Estimated by a model fitted to DFT

ML-r²SCAN+rVV10 run on YZn(100) on TbZn(100) finished: interfacial work of separation = 3.14 J m⁻²
ML-r²SCAN+rVV10 run on Cr5B3(101) on Ge(100) (remark: this method failed a lab check: work of separation) finished: interfacial work of separation = 2.99 J m⁻²
ML-r²SCAN+rVV10 run on Fm-3m MgS(100) on Fdd2 Sr3As4(110) finished: interfacial work of separation = 0.43 J m⁻²
ML-r²SCAN+rVV10 run on I4/mmm NbPd3(112) on P6/mmm YGa2(10-11) finished: interfacial work of separation = 3.05 J m⁻²
ML-r²SCAN+rVV10 run on Pd3Te2(010) on AlInAs2(100) [zincblende (110)] (remark: this method failed a lab check: work of separation) finished: interfacial work of separation = 1.12 J m⁻²
ML-r²SCAN+rVV10 run on Rb2SnCl6(110) on Cu2SiS3(010) finished: interfacial work of separation = 0.44 J m⁻²
ML-r²SCAN+rVV10 run on Be(0001)/RuSi(110) interface (remark: this method has passed no lab check, and failed one on pairs that react) finished: interfacial work of separation = 3.18 J m⁻²
ML-r²SCAN+rVV10 run on VB2(10-12) on YCo5(0001) finished: interfacial work of separation = 4.49 J m⁻²
ML-r²SCAN+rVV10 run on R-3m Bi2Te3(0001) on R-3m B(10-11) finished: interfacial work of separation = 1.6 J m⁻²
ML-r²SCAN+rVV10 run on Fe(100) on AlB2-type YSi2(10-11) finished: interfacial work of separation = 3.47 J m⁻²
ML-r²SCAN+rVV10 run on WC(10-11) on TiGe2(010) finished: interfacial work of separation = 3.19 J m⁻²
ML-r²SCAN+rVV10 run on Cu6Sn5(001) on rhombohedral LaAlO3(11-20) (remark: this method failed a lab check: work of separation) finished: interfacial work of separation = 0.99 J m⁻²
ML-r²SCAN+rVV10 run on Nb3S4(10-10) on YB4(001) finished: interfacial work of separation = 2.23 J m⁻²
ML-r²SCAN+rVV10 run on Ti3Al(20-21) on Nb2AlC(0001) finished: interfacial work of separation = 4.8 J m⁻²
ML-r²SCAN+rVV10 run on WC(10-10) on Ba2ZnSb2(010) (remark: this method failed a lab check: work of separation) finished: interfacial work of separation = 1.26 J m⁻²
ML-r²SCAN+rVV10 run on Ag2SeO4(001) on LuVO4(110) finished: interfacial work of separation = 0.93 J m⁻²